Estimates for ideal, clean interfaces

1. TiSe2 (0001)/hexagonal NbN (10-10): surrogate r2SCAN+rVV10 ideal work of separation (W_sep) 0.5 J m-2
2. Fd-3m Si(111) on P63/mmc InSe(0001): surrogate r2SCAN+rVV10 ideal work of separation (W_sep) 0.95 J m-2
3. I4/mmm VNi3(001) on I4/mcm Co2B(110): surrogate r2SCAN+rVV10 ideal work of separation (W_sep) 5.46 J m-2
4. FePt (101)/Mg (10-11): surrogate r2SCAN+rVV10 ideal work of separation (W_sep) 2.83 J m-2
5. LiC (101)/AgAlO2 (11-20): surrogate r2SCAN+rVV10 ideal work of separation (W_sep) 0.9 J m-2
6. LiYF4 (101) (scheelite structure)–Mg (0001) interface: surrogate r2SCAN+rVV10 (remark: this method failed a lab check: a work of adhesion's change between two substrates) separation work 0.37 J m-2
7. P63/mmc ZrNi3(0001) on I4/mcm Ir3Si(101): surrogate r2SCAN+rVV10 ideal work of separation (W_sep) 5.21 J m-2
8. MnPt (110)/Sr2NBr (10-14): surrogate r2SCAN+rVV10 (remark: this method failed a lab check: work of separation) ideal work of separation (W_sep) 1.52 J m-2